# Learned estimates of DFT results for known or invented materials (not calculations)

When HfMg8Ni8W7 in R3 is calculated with ML-r²SCAN, the Im ε_inter at ħω = 2 eV is 26.4. When GaFeYP2 in I-4m2 is calculated with ML-r²SCAN, the Im ε_inter at ħω = 2 eV is 17.1.